# Properties predicted by machine learning (not calculations)

crystal	space group	system	method	remark	formation energy with Fermi level in mid gap [eV]
rhombohedral calcium magnesium carbonate	No. 148	Na at the Mg position, in the growth that favours it most	ML-r2SCAN with HSE06 band edges	further charges may be stable	-0.6
monoclinic Rb₈Zr₂Ru₃O₁₄	No. 12	Li at the Ru position, in the growth that favours it most	ML-r2SCAN with HSE06 band edges	further charges may be stable	1.2